# Output of a DFT surrogate for real and hypothetical materials (not simulated directly)

Co2O7Si2 (P2_1, #4); ML-r2SCAN+U shifted to the HSE06 gap; 589 nm refractive index 2.04
Sr3LaY3Te8 (R-3m); ML-r2SCAN+rVV10; average interband contribution to Im(ε) in the 800–2500 nm range 0.8
AuNTiZr2 (P4/mmm, #123); ML-DFT-r2SCAN; shear wave velocity 3.18 km/s
Rh2La (I4/mmm); ML-DFT-r2SCAN; ε″(633 nm) 23.9